Estimated by a model fitted to DFT

ML-estimated r2SCAN+rVV10 gives InS(010) (Pnnm)/Li2S(111) (Fm-3m) a work of interfacial separation of 0.4 J/m2.